Approximate values: calculated results with some random noise added.

Approximate r2SCAN+rVV10 with HSE06 band edges predicts the valence band offset ΔE_v (positive if lower in K₂Te) for cubic MgAl₂O₄ (110) on antifluorite K₂Te (110) to be -1.73 eV.
Approximate r2SCAN+rVV10 with HSE06 band edges puts the valence band offset ΔE_v (positive if lower in GeO₂) for hexagonal BN (0001) on tetragonal GeO₂ (110) at 3.16 eV.
For reference, the approximate r2SCAN+rVV10 with HSE06 band edges valence band offset ΔE_v (positive if lower in InGaZnO₄) for cubic PbSe (111) on rhombohedral InGaZnO₄ (112̄0) is 2.07 eV.
We consider orthorhombic TlF (100) on orthorhombic Rh₂O₃ (100), for which the approximate r2SCAN+rVV10 with HSE06 band edges valence band offset ΔE_v (positive if lower in Rh₂O₃) is about -1.3 eV.
Result for tetragonal InGaSb₂ (001) [zincblende (100)] on body-centered cubic Ag₃PO₄ (100), approximate r2SCAN+rVV10 with HSE06 band edges level, valence band offset ΔE_v (positive if lower in Ag₃PO₄): 1.35 eV.
Based on approximate r2SCAN+rVV10 with HSE06 band edges, the valence band offset ΔE_v (positive if lower in InGaO₃) for B1 CdO (100) on hexagonal InGaO₃ (101̄2) is estimated at about 0.2 eV.
Going by approximate r2SCAN+rVV10 with HSE06 band edges, the valence band offset ΔE_v (positive if lower in BiOI) for orthorhombic LaYO₃ (100) on tetragonal BiOI (001) should be 0.38 eV.
The approximate r2SCAN+rVV10 with HSE06 band edges number for the valence band offset ΔE_v (positive if lower in GaSb) of monoclinic As₂Se₃ (010) on cubic GaSb (110) is about -1.43 eV.
Approximate r2SCAN+rVV10 with HSE06 band edges valence band offset ΔE_v (positive if lower in TlAgTe) for tetragonal SnO₂ (101) on orthorhombic TlAgTe (101): -2.5 eV.
The approximate r2SCAN+rVV10 with HSE06 band edges functional places the valence band offset ΔE_v (positive if lower in BN) for trigonal HfSe₂ (0001) on hexagonal BN (0001) at about 1.06 eV.
With approximate r2SCAN+rVV10 with HSE06 band edges, the valence band offset ΔE_v (positive if lower in ZnAl₂O₄) for tetragonal PbTiO₃ (100) on cubic ZnAl₂O₄ (100) is 1.4 eV.
For the valence band offset ΔE_v (positive if lower in MgAl₂O₄) of monoclinic Ta₂O₅ (100) on cubic MgAl₂O₄ (111), approximate r2SCAN+rVV10 with HSE06 band edges yields about -0.6 eV.
In the case of cubic PbTe (111) on hexagonal MoSe₂ (0001), the valence band offset ΔE_v (positive if lower in MoSe₂) from approximate r2SCAN+rVV10 with HSE06 band edges is about 1.17 eV.
Approximate r2SCAN+rVV10 with HSE06 band edges predicts the valence band offset ΔE_v (positive if lower in PbSe) for monoclinic As₂Se₃ (010) on cubic PbSe (110) to be -0.98 eV.
Modelling cubic BP (111)B on rhombohedral KLaO₂ (0001) with approximate r2SCAN+rVV10 with HSE06 band edges, one finds that the valence band offset ΔE_v (positive if lower in KLaO₂) is about -0.1 eV.
For the valence band offset ΔE_v (positive if lower in BaO) for tetragonal Sr₂TiO₄ (001) on cubic BaO (100), the approximate r2SCAN+rVV10 with HSE06 band edges value is about -1.59 eV.
The approximate r2SCAN+rVV10 with HSE06 band edges value of the valence band offset ΔE_v (positive if lower in ZnSiN₂) for C54 RuAl₂ (101) on orthorhombic ZnSiN₂ (010) is 2.3 eV.
[approximate r2SCAN+rVV10 with HSE06 band edges] The valence band offset ΔE_v (positive if lower in La₂SiO₅) for monoclinic Y₂GeO₅ (201̄) on monoclinic La₂SiO₅ (010) is about -0.62 eV.
